{"formula": "C8H12N2O4", "sg": "P-1", "xc": "ML-r2SCAN+rVV10", "hole eff. mass [mₑ]": 8}
{"formula": "Ba2SrHf2O7", "sg": "I4/mmm", "xc": "ML-r2SCAN", "hole eff. mass [mₑ]": 2.7}
{"formula": "K2Rb2CeZrF12", "sg": "P212121", "xc": "ML-r2SCAN+U", "hole eff. mass [mₑ]": 38}
{"formula": "TlGdTe2", "sg": "R-3m", "xc": "ML-r2SCAN+rVV10", "hole eff. mass [mₑ]": 0.24}
{"formula": "C10H12Br2O4Zn", "sg": "P2/c", "xc": "ML-r2SCAN+rVV10", "hole eff. mass [mₑ]": 6}
{"formula": "SrCd2Bi2", "sg": "P-3m1", "xc": "ML-r2SCAN+rVV10", "hole eff. mass [mₑ]": 0.24}
{"formula": "Li2HfMn3AlO7", "sg": "P-1", "xc": "ML-r2SCAN+U", "hole eff. mass [mₑ]": 5}
{"formula": "CsKPaCl6", "sg": "P-31c", "xc": "ML-r2SCAN+rVV10", "hole eff. mass [mₑ]": 48}
{"formula": "Ru2Si3", "sg": "P-4c2", "xc": "ML-r2SCAN", "hole eff. mass [mₑ]": 0.32}
{"formula": "Tl2GeI4", "sg": "P4/mmm", "xc": "ML-r2SCAN+rVV10", "hole eff. mass [mₑ]": 0.3}
{"formula": "Al6TlFe2S9", "sg": "C2/m", "xc": "ML-r2SCAN", "hole eff. mass [mₑ]": 10}
{"formula": "CsAgThS3", "sg": "Cmcm", "xc": "ML-r2SCAN+rVV10", "hole eff. mass [mₑ]": 1.6}
{"formula": "CsKTlN", "sg": "Imm2", "xc": "ML-r2SCAN+rVV10", "hole eff. mass [mₑ]": 1.2}
{"formula": "PbTiGe4O12", "sg": "P-31m", "xc": "ML-r2SCAN+rVV10", "hole eff. mass [mₑ]": 2.2}
{"formula": "SmAgF4", "sg": "Cmmm", "xc": "ML-r2SCAN", "hole eff. mass [mₑ]": 5}
{"formula": "Ba4AsCl5", "sg": "C2/m", "xc": "ML-r2SCAN+rVV10", "hole eff. mass [mₑ]": 2.3}